According to ML-r2SCAN+rVV10 with HSE06 band edges, Pnma SrSnO3 (010) on top of P42/m PdS (001) has a hole barrier from SrSnO3 into PdS of -1.33 eV.
At the ML-r2SCAN+rVV10 with HSE06 band edges level, Fd-3m Gd2Ti2O7 (100) on top of P4/nmm Ba2OTe (001) (remark: 4f levels left out) shows a hole barrier from Gd2Ti2O7 into Ba2OTe of -2.41 eV.